Machine-learning estimates, not calculations

Formula; Theory; Remark; Work of separation [J/m²]
P4/mmm FePt(001) on Pm-3n Nb3Sn(100); ML-r²SCAN+rVV10; -; 4.4
bcc Ta(100)/hexagonal CdSe(11-20) interface; ML-r²SCAN+rVV10; this method failed a lab check: work of separation; 2.3
rhombohedral KLaS2(10-11)/rhombohedral RbLuO2(10-14) interface; ML-r²SCAN+rVV10; -; 0.4
orthorhombic FeP2(101)/cubic SrN2O6(100) interface; ML-r²SCAN+rVV10; -; 0.5
orthorhombic Pd7Se4(110)/orthorhombic Ni3B(010) interface; ML-r²SCAN+rVV10; -; 3.4
Pt(001) on NiSi(011) (MnP structure); ML-r²SCAN+rVV10; this method has passed no lab check, and failed one on pairs that react; 4.4
tetragonal Fe2B(211)/orthorhombic Sn2S3(001) interface; ML-r²SCAN+rVV10; this method failed a lab check: work of separation; 1.4
α-V2C(010)/β′-NbRu(110) interface; ML-r²SCAN+rVV10; -; 5